Surrogate-model predictions for known or invented materials (not first-principles results).

ML-r²SCAN run on monoclinic Ca2La3YIr12 [P2/m, No. 10] finished: bulk over shear modulus = 2.79
ML-r²SCAN run on orthorhombic K2Ba6Na3Sr4Ge30 [Immm, No. 71] finished: bulk over shear modulus = 1.73
ML-r2SCAN+rVV10 run on Sr2NpYTe4 [P2/m] finished: bulk over shear modulus = 1.75
ML-r²SCAN run on tetragonal LaCuAl2Si [I4mm, No. 107] finished: bulk over shear modulus = 1.55
ML-r²SCAN run on tetragonal SrAgCuAl2 [I4mm, No. 107] finished: bulk over shear modulus = 2.15
ML-r²SCAN run on tetragonal Pr3Ag2SnGe2Au [I-4m2, No. 119] finished: bulk over shear modulus = 1.93
ML-r²SCAN run on YCN2 [Pnma] finished: bulk over shear modulus = 2.58
ML-r²SCAN run on cubic Zn4Fe8CuSn4 [F-43m, No. 216] finished: bulk over shear modulus = 2.96